These calculated values have been blurred a little, so none is exact.

Question: For interstitial Al diffusion in α-quartz silica (q = +1), what is the 3D migration energy E<sub>m</sub> (upper bound) in approximate r2SCAN meta-GGA? Answer: about 2.0 eV.
Estimated pairing energy (E<sub>F</sub> at the CBM, isolated defects minus complex) for a substitutional N impurity at the O site complexed with a substitutional P impurity at the Si site in hafnon (hafnium silicate) (remark: N_O–P_Si(-4) has rearranged away from the named sites; some electrons of N_O–P_Si(-4) may be the host's own; some electrons of P_Si(-5) may be the host's own; P_Si(-5) may not be converged) (approximate HSE06 hybrid DFT): about -1.0 eV.
The value we adopt for the approximate r²SCAN (VASP, unrelaxed) bulk-to-site segregation energy of the Al impurity with 2 titanium and 6 silicon neighbours in a cavity of the amorphous Ti<sub>0.50</sub>Si<sub>0.50</sub> overlayer contacting the Si substrate (site 1 of wide sample 3) is about 0.6 eV.
At the approximate r²SCAN+rVV10 level, the interface separation energy for W<sub>2</sub>C(101) with an Ag(001) overlayer is about 3.18 J/m².
The interface segregation energy with respect to a bulk-like site in GaN for B substituting for Al or Ga at the Al<sub>0.25</sub>Ga<sub>0.75</sub>N/GaN(0001) interface (0.71×10¹⁴ per cm²), according to approximate r2SCAN meta-GGA, is 0.03 eV.
For reference, the approximate HSE06 + spin-orbit coupling conduction band offset E<sub>c</sub>(CdS) − E<sub>c</sub>(Hg<sub>0.25</sub>Cd<sub>0.75</sub>S) for Hg<sub>0.25</sub>Cd<sub>0.75</sub>S/CdS, (110) orientation, at the in-plane lattice constant of InP is 0.18 eV.
Checked the approximate r2SCAN meta-GGA (+/0) defect level above the top of the valence band for a substitutional Al impurity at the Hf site complexed with an O vacancy defect in HZO (Pc, No. 7, an ordered alloy) and got about 3.5 eV.
For vacancy-mediated Pt diffusion on the Nb sublattice in bcc niobium, approximate r2SCAN meta-GGA gives the activation energy for diffusion (E<sub>a</sub>) as 4.26 eV.
